Formula & Method & Remark & Result \\
\hline
junction between AlAs₁₋ₓSbₓ (x = 0.125) and GaAs₁₋ₓPₓ (x = 0.1875) grown on InP(110) & ML-HSE06+SOC & this method failed a lab check & conduction band offset ΔEc (positive if lower in AlAs₀.₈₇₅Sb₀.₁₂₅) -0.7 eV \\
In0.5Ga0.5P/In0.5Al0.5As0.5Sb0.5 on GaAs(001) & ML-HSE06+SOC & this method failed a lab check & conduction band offset ΔEc (positive if lower in In₀.₅Ga₀.₅P) -0.1 eV \\